Neural-network predictions for real and hypothetical materials (not simulated directly):

ML-DFT-r2SCAN run on Cr2Hf (I4/mmm) finished: ω_p,max = 3.79 eV